Task: estimate the ML-r²SCAN result for YHfN2 in Pmmn.
Answer: bulk resistivity at room temperature 18.3 micro-ohm cm